# Output of a DFT surrogate for materials that may not exist (not calculations)

HgCd3Se4 in Pmn21, Se on Hg's site, in the growth that favours it most | ML-r2SCAN+rVV10 with HSE06 band edges (remark: further charges may be stable) | defect formation energy E^f for a mid-gap Fermi level 1.37 eV
hexagonal YInO$_{3}$ in P6$_{3}$cm, Mg-for-In substitution | an ML model of the study of a defect (r2SCAN, against HSE06's band edges) (remark: further charges may be stable) | defect formation energy E$_{f}$ (E$_{F}$ at midgap, most favorable chemical potentials) 0.78 eV
triclinic Tl$_{3}$AsSe$_{6}$ in P$\bar{1}$, Si-for-As substitution, defect formation energy minimized over growth conditions | ML-r2SCAN+rVV10 with HSE06 band edges (remark: further charges may be stable) | defect formation energy E^f for a mid-gap Fermi level 0.40 eV
monoclinic V$_{2}$O$_{3}$(SeO$_{3}$)$_{2}$ in P2$_{1}$/c, Sn-for-vanadium substitution, defect formation energy minimized over growth conditions | ML-r2SCAN+rVV10 with HSE06 band edges (remark: further charges may be stable) | defect formation energy E^f for a mid-gap Fermi level 2.11 eV
monoclinic Cu$_{2}$HgGeSeS$_{3}$ in Cm, Mg-for-Cu substitution, defect formation energy minimized over growth conditions | ML-r2SCAN with HSE06 band edges (remark: further charges may be stable) | defect formation energy E^f for a mid-gap Fermi level 0.43 eV
Ba2CaTe3 in P-3m1, Li on Ca's site, in the growth that favours it most | ML-r2SCAN+rVV10 with HSE06 band edges (remark: further charges may be stable) | defect formation energy E^f for a mid-gap Fermi level 0.46 eV
RaGeTeO6 in P312, Cu on Te's site, in the growth that favours it most | ML-r2SCAN with HSE06 band edges (remark: further charges may be stable) | defect formation energy E^f for a mid-gap Fermi level 4.20 eV
cubic H$_{6}$TaNbSe$_{8}$ in F$\bar{4}$3m, Se vacancy defect, defect formation energy minimized over growth conditions | ML-r2SCAN with HSE06 band edges (remark: further charges may be stable) | defect formation energy E^f for a mid-gap Fermi level 1.84 eV
monoclinic SrWTeO$_{5}$F$_{2}$ in P2$_{1}$/c, W-on-Te antisite, defect formation energy minimized over growth conditions | ML-r2SCAN with HSE06 band edges (remark: further charges may be stable) | defect formation energy E^f for a mid-gap Fermi level 1.89 eV
rhombohedral LiAg$_{2}$GaAl$_{2}$O$_{6}$ in R$\bar{3}$m, Mg-for-Al substitution | an ML model of the study of a defect (r2SCAN, against HSE06's band edges, with one trapped carrier's self-interaction removed) (remark: further charges may be stable) | defect formation energy E$_{f}$ (E$_{F}$ at midgap, most favorable chemical potentials) 0.18 eV
triclinic Bi$_{14}$MoO$_{24}$ in P1, H at an interstitial site | an ML model of the study of a defect (r2SCAN, against HSE06's band edges) (remark: further charges may be stable) | defect formation energy E$_{f}$ (E$_{F}$ at midgap, most favorable chemical potentials) 0.13 eV
rhombohedral Ge$_{2}$P$_{2}$Se$_{6}$ in R$\bar{3}$, H at an interstitial site | an ML model of the study of a defect (r2SCAN+rVV10, against HSE06's band edges) (remark: further charges may be stable) | defect formation energy E$_{f}$ (E$_{F}$ at midgap, most favorable chemical potentials) 1.08 eV